These calculated values have been blurred a little, so none is exact.

Using approximate DFT (r2SCAN), we find that the E(impurity at interface) − E(impurity in bulk Si) for an interstitial sodium impurity at the film-substrate interface of Si0.75Ge0.25 on Si(001) (1.69·10¹⁴ at./cm²) (remark: the alloy is an ordered stand-in) is -0.2 eV.
For an interstitial fluorine impurity at the film-substrate interface of Si0.75Ge0.25 on Si(110) (0.6·10¹⁴ at./cm²) (remark: the alloy is an ordered stand-in), the segregation energy from bulk Si0.75Ge0.25 expected from approximate DFT (r2SCAN) is about 0.06 eV.
Question: For the Al0.25Ga0.75N/GaN(0001) heterostructure with an interfacial N atom replaced by P (2.85·10¹⁴ at./cm²), what is the segregation energy from bulk Al0.25Ga0.75N in approximate hybrid DFT (HSE06)? Answer: -0.29 eV.
For the segregation energy from bulk Si0.75Ge0.25 of substitutional Te on Ge or Si sites at the Si0.75Ge0.25/Si(110) interface (0.6·10¹⁴ at./cm²) (remark: the alloy is an ordered stand-in), approximate DFT (r2SCAN) yields 0.01 eV.
For reference, the approximate hybrid DFT (HSE06) segregation energy from bulk Si0.5Ge0.5 for substitutional As on Ge or Si sites at the Si0.5Ge0.5/Si(111) interface (1.95·10¹⁴ at./cm²) (remark: the alloy is an ordered stand-in) is -0.1 eV.
Estimated segregation energy from bulk In0.25Ga0.75N for the In0.25Ga0.75N/GaN(0001) heterostructure with an interfacial N atom replaced by Sb (0.71·10¹⁴ at./cm²) (approximate DFT (r2SCAN)): -0.01 eV.
The table lists the approximate DFT (r2SCAN) segregation energy from bulk In0.5Al0.5As for B in place of Al, Ga or In at the interface of In0.5Al0.5As on In0.5Ga0.5As(001) (0.72×10¹⁴ per cm²) as -0.1 eV.
Method: approximate DFT (r2SCAN); property: segregation energy from bulk GaAs; structure: C replacing As or P at the interface of In0.5Ga0.5P grown on GaAs(001) (0.78·10¹⁴ at./cm²); value: about 0.0 eV.
